# Machine-learning estimates for materials that may not exist (not simulated directly)

The (01-13) facet of K2IBrF4 (P3m1) was studied in ML-r2SCAN+rVV10, where its γ_surf equals 0.2 J/m².
Within ML-r2SCAN+rVV10, amorphous Ga0.6W0.4OxNy (N/(N+O) = 0.23) (remark: a learned potential made the glass) is found to have a mass per unit volume of 5.8 g/cm³.